Machine-learning estimates, not calculations

corundum (Al2O3), complex formed by Al-site B and Al-site Mg (B_Al–Mg_Al) | ML-estimated HSE06 | binding energy of the complex (Fermi level at the valence band maximum, energy cost of separating the pair): 0.44 eV
wurtzite GaN, complex formed by the Ga vacancy and Be at an interstitial site (V_Ga–Be_i) | ML-estimated HSE06 | binding energy of the complex (V_Ga^3- + Be_i^2+ → (V_Ga-Be_i)^1-, energy cost of separating the pair): 5.42 eV
InGaZnO4 [#10], complex formed by Zn-site P and F at an interstitial site (P_Zn–F_i), an ordered alloy | ML-estimated HSE06 | binding energy of the complex (P_Zn^1+ + F_i^1- → (P_Zn-F_i)^0, energy cost of separating the pair): 0.81 eV
o-HfO2 [#29], complex formed by Hf-site Fe and the Hf vacancy (Fe_Hf–V_Hf) | surrogate HSE06 | binding energy of the complex (Fe_Hf^1- + V_Hf^4- → (Fe_Hf-V_Hf)^5-, energy cost of separating the pair): -0.4 eV
2H-WSe2, complex formed by Se-site Te and H at an interstitial site (Te_Se–H_i) | ML-HSE06 | binding energy of the complex (Te_Se^0 + H_i^1+ → (Te_Se-H_i)^1+, energy cost of separating the pair): 0.03 eV
3C-SiC, complex formed by Si-site B and vanadium at an interstitial site | estimated HSE06 | binding energy of the complex (B_Si^1- + vanadium_i^1+ → (B_Si-vanadium_i)^0, energy cost of separating the pair): 1.89 eV
diamond cubic Si [#227], complex formed by a substitutional O dopant and Fe at an interstitial site (O_Si–Fe_i) | ML-HSE06 | binding energy of the complex (neutral pair from neutral constituents, energy cost of separating the pair): 1.6 eV
monoclinic ZrO2, complex formed by O-site C and Cl at an interstitial site (C_O–Cl_i) | estimated HSE06 | binding energy of the complex (neutral pair from neutral constituents, energy cost of separating the pair): 1.63 eV
monoclinic Ga2O3, complex formed by Ga-site C and O-site F (C_Ga–F_O) | surrogate HSE06 | binding energy of the complex (neutral pair from neutral constituents, energy cost of separating the pair): 0.89 eV
h-BN [P63/mmc], Cu on B's site next to Si on B's site | ML-HSE06 | binding energy of the complex (neutral pair from neutral constituents, energy cost of separating the pair): 3.41 eV
wurtzite AlN [P63mc], Ga on Al's site next to Nb on Al's site | ML-predicted HSE06 | binding energy of the complex (Fermi level in the middle of the gap, energy cost of separating the pair): 0 eV
bixbyite In2O3 [Ia-3], Be on In's site next to Be on In's site | ML-estimated HSE06 | binding energy of the complex (Be_In^1+ + Be_In^1+ → (Be_In-Be_In)^2+, energy cost of separating the pair): 1.02 eV